ML-r2SCAN+U gives Cu3RuCo4O12 (Im-3) a resistivity times mean free path of 43 ×10⁻¹⁶ Ω m².
ML-DFT-r2SCAN gives intermetallic Y6Zn3Al (Imm2) a resistivity times mean free path of 40 ×10⁻¹⁶ Ω m².
ML-DFT-r2SCAN gives CaCu2Ni2O3Zn (P21) a resistivity times mean free path of 60 ×10⁻¹⁶ Ω m².
ML-DFT-r2SCAN gives La2Hg4As3P (P-4m2) a resistivity times mean free path of 38 ×10⁻¹⁶ Ω m².
ML-r2SCAN+rVV10 gives BiTe3W2 (Immm) a resistivity times mean free path of 31 ×10⁻¹⁶ Ω m².
ML-DFT-r2SCAN predicts that intermetallic Ba2Ti (I4/mmm) has a resistivity times mean free path of 46 ×10⁻¹⁶ Ω m².
ML-DFT-r2SCAN gives Y6Ni2Sc (Immm) a resistivity times mean free path of 34 ×10⁻¹⁶ Ω m².
ML-DFT-r2SCAN gives Mg6Ru4SiSr3 (P-3m1) a resistivity times mean free path of 23 ×10⁻¹⁶ Ω m².
ML-DFT-r2SCAN gives Ca2Co3RuSi4 (P-4m2) a resistivity times mean free path of 17 ×10⁻¹⁶ Ω m².
ML-DFT-r2SCAN gives Ba4Sr2Mg7V3Pt2 (P2) a resistivity times mean free path of 49 ×10⁻¹⁶ Ω m².
ML-DFT-r2SCAN predicts that intermetallic La2PtAgZn (P21/m) has a resistivity times mean free path of 21 ×10⁻¹⁶ Ω m².
ML-DFT-r2SCAN gives C6Hf4SiSnZr4 (Ima2) a resistivity times mean free path of 25 ×10⁻¹⁶ Ω m².
ML-DFT-r2SCAN predicts that intermetallic MgNi4Sn2 (I4/mcm) has a resistivity times mean free path of 13 ×10⁻¹⁶ Ω m².
ML-DFT-r2SCAN gives CrPtGa (Cm) a resistivity times mean free path of 20 ×10⁻¹⁶ Ω m².
ML-DFT-r2SCAN predicts that AlCCaO6 (P-31c) has a resistivity times mean free path of 65 ×10⁻¹⁶ Ω m².
ML-DFT-r2SCAN predicts that intermetallic Sr2MgZn2In3 (P-62m) has a resistivity times mean free path of 20 ×10⁻¹⁶ Ω m².
ML-DFT-r2SCAN predicts that LaCu12Pd2PtAu (Fmmm) has a resistivity times mean free path of 17 ×10⁻¹⁶ Ω m².
ML-DFT-r2SCAN predicts that intermetallic Ga8IrPd2 (C2/m) has a resistivity times mean free path of 15 ×10⁻¹⁶ Ω m².
ML-DFT-r2SCAN gives Sc3Ni2Au (P4/mmm) a resistivity times mean free path of 9 ×10⁻¹⁶ Ω m².
ML-DFT-r2SCAN gives SrZr2Zn (Cmcm) a resistivity times mean free path of 27 ×10⁻¹⁶ Ω m².
ML-DFT-r2SCAN predicts that CaMgSn2Ru9Rh3 (P-31c) has a resistivity times mean free path of 15 ×10⁻¹⁶ Ω m².
ML-DFT-r2SCAN predicts that Mo3Cr2NbB4 (molybdenum chromium niobium boride) (Amm2) has a resistivity times mean free path of 13 ×10⁻¹⁶ Ω m².
ML-DFT-r2SCAN predicts that Ho2Si5Rh2Au (C2/m) has a resistivity times mean free path of 22 ×10⁻¹⁶ Ω m².
ML-DFT-r2SCAN predicts that intermetallic FeRh6Zn5 (Cmmm) has a resistivity times mean free path of 13 ×10⁻¹⁶ Ω m².
ML-DFT-r2SCAN predicts that intermetallic V11CrBe8 (P2/m) has a resistivity times mean free path of 18 ×10⁻¹⁶ Ω m².
ML-DFT-r2SCAN predicts that Au2Ga3Na4NbTi3 (Pmm2) has a resistivity times mean free path of 47 ×10⁻¹⁶ Ω m².
ML-DFT-r2SCAN gives Pd6Mg5Ga (Cmmm) a resistivity times mean free path of 10 ×10⁻¹⁶ Ω m².
ML-DFT-r2SCAN gives Ag2Ga6O (P4/mmm) a resistivity times mean free path of 12 ×10⁻¹⁶ Ω m².
ML-r2SCAN+rVV10 predicts that As3BiSe4Zr8 (R-3m) has a resistivity times mean free path of 23 ×10⁻¹⁶ Ω m².
ML-DFT-r2SCAN gives Hf2NP (P63/mmc) a resistivity times mean free path of 33 ×10⁻¹⁶ Ω m².
ML-r2SCAN+rVV10 predicts that GaCrTe3 (gallium chromium telluride) (R-3) has a resistivity times mean free path of 205 ×10⁻¹⁶ Ω m².
ML-DFT-r2SCAN predicts that intermetallic MgPdAl (P-62m) has a resistivity times mean free path of 13 ×10⁻¹⁶ Ω m².